Learned estimates of DFT results for known or invented materials (not calculations).

ML-r2SCAN meta-GGA gives TaMgSb<sub>2</sub> (space group R-3m, no. 166) an estimated VBM–CBM gap of 0.00 eV.
ML-r2SCAN meta-GGA predicts that Sn<sub>2</sub>Ag<sub>4</sub>Cd<sub>2</sub>TeS<sub>10</sub> (space group C2/c, no. 15) (remark: without LO-TO splitting) has a top zone-centre optical mode of 327 cm^-1.
ML-r2SCAN meta-GGA predicts that a-As–Te–Se (6 at.% As, 62 at.% Te and 32 at.% Se) (remark: a learned potential made the glass) has an ε<sub>s</sub> of 28.6.
an ML model of a dielectric-dependent hybrid + SOC gives the PbTi<sub>x</sub>Ge<sub>1−x</sub>O<sub>3</sub> (x = 0.25)/NaSbO<sub>3</sub> heterojunction on a (001) NaTa<sub>0.5</sub>Sb<sub>0.5</sub>O<sub>3</sub> substrate (remark: this method failed a lab check) a conduction-band edge of NaSbO<sub>3</sub> above that of PbTi<sub>0.25</sub>Ge<sub>0.75</sub>O<sub>3</sub> of -0.94 eV.
ML-HSE06 hybrid DFT predicts that a-Ge–Si–Se (28 at.% Ge, 21 at.% Si and 51 at.% Se) (remark: a learned potential made the glass) has an estimated energy gap excluding band tails of 2.06 eV.
ML-r2SCAN meta-GGA predicts that C<sub>6</sub>HCl<sub>4</sub>NO<sub>2</sub> (space group P-1, no. 2) has an average electron effective mass of 6.0 m_0.
ML-r2SCAN meta-GGA predicts that the (111) surface of K2NiTiO4 (space group P2/m) has an IP of 3.34 eV.
ML-r2SCAN meta-GGA predicts that amorphous SiO<sub>2</sub>/HfO<sub>2</sub> with a mixed-oxide dipole layer (50% Ce, 50% Po) (remark: a learned potential made the glass; this method failed a lab check; the HfO2 is largely crystalline) has a threshold voltage shift ΔV<sub>th</sub> of -0.709 V.
ML-r2SCAN meta-GGA gives a neutral vacant yttrium site (VY) in YOF (yttrium oxyfluoride) (space group P4/nmm, no. 129) (in the yttrium-rich limit) an E<sub>f</sub> of 13.49 eV.
ML-HSE06 + SOC predicts that the MgS/Si<sub>1−x</sub>Ge<sub>x</sub> (x = 0.90625) heterojunction on a (001) Si substrate (remark: this method failed a lab check) has a conduction-band edge of Si<sub>0.09375</sub>Ge<sub>0.90625</sub> above that of MgS of -0.39 eV.
ML-r2SCAN meta-GGA predicts that Ga<sub>2</sub>Co<sub>3</sub>Ta (space group P4/mmm, no. 123) has an ω<sub>p</sub> of 3.73 eV.
ML-r2SCAN with HSE06 band edges predicts that MgAu on ZnO(0001) (remark: this method failed a lab check) has a Φ<sub>Bn</sub> of -0.36 eV.
ML-r2SCAN meta-GGA predicts that RbZn2(SeO3)2(OH) (space group P-1) has an estimated VBM–CBM gap of 4.68 eV.
ML-r2SCAN meta-GGA gives Au<sub>3</sub>CoCu<sub>8</sub> (space group P4/mmm, no. 123) an ω<sub>p</sub> of 5.94 eV.
ML-r2SCAN meta-GGA gives a-Ga-Al-O-N (cation ratio Ga:Al = 97:3, N/(N+O) = 0.37) (remark: a learned potential made the glass) an energy of formation (E<sub>form</sub>) of -1.67 eV/atom.
ML-r2SCAN meta-GGA gives a-Hf<sub>0.46</sub>Nb<sub>0.4</sub>La<sub>0.1</sub>Si<sub>0.04</sub>O<sub>x</sub> (remark: a learned potential made the glass) an ε<sub>s</sub> of 19.8.